Task: estimate the ML model of a dielectric-dependent hybrid + spin-orbit coupling result for β-Al0.5In0.5GaO3/β-Al1.5Ga0.5O3 on β-Ga2O3(010) (remark: this method failed a lab check).
Answer: ΔEc (β-Al₁.₅Ga₀.₅O₃ relative to β-Al₀.₅In₀.₅GaO₃) 1.58 eV

Task: estimate the ML model of a dielectric-dependent hybrid + spin-orbit coupling result for β-Al0.25In0.5Ga1.25O3/β-Ga2O3 on β-Al0.5In0.5GaO3(001) (remark: this method failed a lab check).
Answer: ΔEc (β-Ga₂O₃ relative to β-Al₀.₂₅In₀.₅Ga₁.₂₅O₃) 0.05 eV

Q: What does ML-r2SCAN+rVV10 give for silicon aluminum oxynitride glass (Si₀.₅₂Al₀.₄₈O₀.₉₁₇N₀.₅₆₂) (remark: a learned potential made the glass)?
A: The formation energy is -2.28 eV atom⁻¹.

Q: What does ML-r2SCAN with HSE06 band edges give for Ca_Ra in Li₄RaP₂ (space group No. 166) (remark: further charges may be stable)?
A: The (0/-) thermodynamic transition level above the valence band edge is 1.73 eV.